Surrogate-model predictions

* CaTi₂O₄(021) (Cmcm) grown on Re(10-10) (P6₃/mmc): estimated r2SCAN+rVV10 work of separation W_sep 3.5 J m-2